Machine-learning estimates, not calculations

Ta5Si3(110) deposited on VTc(110) by estimated r2SCAN+rVV10 -> work of separation W_sep 4.99 J/m^2
PdGa(100) deposited on LuMg(100) by estimated r2SCAN+rVV10 -> work of separation W_sep 3.02 J/m^2
Nb4N5(100) deposited on LaPd3(100) by estimated r2SCAN+rVV10 -> work of separation W_sep 2.32 J/m^2
tetragonal MoO2(100) deposited on Ta6S(100) by estimated r2SCAN+rVV10 -> work of separation W_sep 2.53 J/m^2